Q: What does ML-r2SCAN give for Eu6In2O [Fm-3m]?
A: The magnitude of the spin polarisation P at the Fermi energy is 30 %.

Task: estimate the ML-r2SCAN result for ordered Zr0.4Hf0.6 [R-3, #148].
Answer: rms Fermi velocity ⟨v_F²⟩^(1/2) 3.8 ×10⁵ m/s

Q: What does ML-r2SCAN+U give for NaZn(SeO4)F [P-1]?
A: The specific heat at constant volume at 298 K is 0.62 J/(g K).

Q: What does ML-r2SCAN+U+rVV10 give for NiRe2O8 [P213, #198]?
A: The estimated direct gap E_g^dir is 4.1 eV.

Task: estimate the ML-r2SCAN+rVV10 result for Y4LiSeS2 [P2/m, #10].
Answer: elastic constant C11 120 GPa

Task: estimate the ML-r2SCAN+rVV10 result for Mg2ZnSbAs [P3m1] (at 300 K).
Answer: heat-capacity-weighted mean anharmonic linewidth relative to frequency (%) 5.8

Q: What does ML-r2SCAN+U+rVV10 give for V3SI3Br4 [P1, #1]?
A: The splitting between the top valence band and the next same-spin band is 0.03 eV.

Q: What does ML-r2SCAN shifted to the HSE06 gap give for LiSrBiS3 [P21/m, #11]?
A: The E_onset (direct absorption, α = 1/μm) is 2.8 eV.

Q: What does ML-r2SCAN give for Pt6Ge2Sb [P-62m, #189]?
A: The formation energy with SOC is -0.3 eV/atom.

Q: What does ML-r2SCAN give for Ba3LaIn4AgPt2 [Cm, #8]?
A: The CIELAB lightness L* is 76.

Task: estimate the ML-r2SCAN result for YZn8Re3Ag9Pt39 [P3m1, #156].
Answer: longitudinal sound velocity 4.2 km s⁻¹

Q: What does ML-r2SCAN give for Gd10Lu3Sc3O24 [R3]?
A: The c-axis hole effective mass is 6 m0.

Task: estimate the ML-r2SCAN+rVV10 and r2SCAN result for Ag2Al2TeS3 [C2].
Answer: thin-film piezo coefficient e31f (max.) 0.4 C/m2

Q: What does ML-r2SCAN+U give for Tl4Co3Bi3Au3Se2O18 [P21/c]?
A: The elastic constant C33 is 89 GPa.

Q: What does ML-r2SCAN+U give for KSrDyWO6 [F-43m]?
A: The Pugh's ductility index (B/G) is 1.9.

Q: What does ML-r2SCAN shifted to the HSE06 gap give for Sr2NbO5 [C2/c, #15]?
A: The V_d is 20.